Surrogate-model predictions

Pm-3m LaCd(100) on Fm-3m ZrB12(100) by ML-r2SCAN+rVV10 -> work of interfacial separation 3.34 J m⁻²
I4/mcm Mo5Si3(101) on P42/mnm TiO2(101) by ML-r2SCAN+rVV10 (remark: this method failed a lab check: work of separation) -> work of interfacial separation 2.25 J m⁻²
Im-3m Ra(110) on Fd-3m LiGa(110) by ML-r2SCAN+rVV10 -> work of interfacial separation 1.07 J m⁻²
P6/mmm TaB2(10-12) on Fm-3m HoS(100) by ML-r2SCAN+rVV10 -> work of interfacial separation 2.16 J m⁻²
Fm-3m LaBi(100) on Pm-3m Ti3AlN(100) by ML-r2SCAN+rVV10 -> work of interfacial separation 1.44 J m⁻²
Pm-3m ThRh3(110) on Im-3 IrAs3(110) by ML-r2SCAN+rVV10 (remark: this method failed a lab check: work of separation) -> work of interfacial separation 3.8 J m⁻²
Pm-3m FeRh(100) on P42/mnm SnO2(101) by ML-r2SCAN+rVV10 (remark: this method failed a lab check: work of separation) -> work of interfacial separation 3.52 J m⁻²
P3_121 IrGe4(0001) on Pm-3n V3Sn(111) by ML-r2SCAN+rVV10 -> work of interfacial separation 3.83 J m⁻²
P6_3/mmc Cd(0001) on Pnma Na2S5(110) by ML-r2SCAN+rVV10 (remark: this method failed a lab check: work of separation) -> work of interfacial separation 0.37 J m⁻²
Fd-3m TiW(110) [bcc (110)] on C2 Ni5Ge3(110) by ML-r2SCAN+rVV10 -> work of interfacial separation 4.08 J m⁻²
P63/mmc Sm(0001) on Pm-3m BaMoO3(111) by ML-r2SCAN+rVV10 -> work of interfacial separation 3.11 J m⁻²
Fm-3m ScAs(100) on P4/nmm ThOSe(001) by ML-r2SCAN+rVV10 (remark: this method failed a lab check: work of separation) -> work of interfacial separation 1.11 J m⁻²
Im-3m Ta(110) on Fd-3m LaRu2(100) by ML-r2SCAN+rVV10 -> work of interfacial separation 4.24 J m⁻²
Fm-3m Co2FeAl(100) on R-3m Sr3V2O8(0001) by ML-r2SCAN+rVV10 (remark: this method failed a lab check: work of separation) -> work of interfacial separation 0.9 J m⁻²
P6/mmm AlB2(10-11) on Fm-3m NdSe(100) by ML-r2SCAN+rVV10 -> work of interfacial separation 1.86 J m⁻²
P6_3/mmc Nb2GaC(0001) on P6_3mc PbI2(0001) [4H polytype] by ML-r2SCAN+rVV10 (remark: this method failed a lab check: work of separation) -> work of interfacial separation 1.14 J m⁻²